Estimates from a network trained on simulations for materials that may not exist:

[ML-r2SCAN+rVV10] bilayer bismuth (remark: this method failed a lab check): work of adhesion (Wad) = 0.374 J/m²
[ML-r2SCAN+rVV10] BL Ni2S (remark: this method failed a lab check): work of adhesion (Wad) = 0.467 J/m²
[ML-r2SCAN+rVV10] BL Co3Se4 (remark: this method failed a lab check): work of adhesion (Wad) = 0.461 J/m²
[ML-r2SCAN+rVV10] BL Bi3Te4 (remark: this method failed a lab check): work of adhesion (Wad) = 0.332 J/m²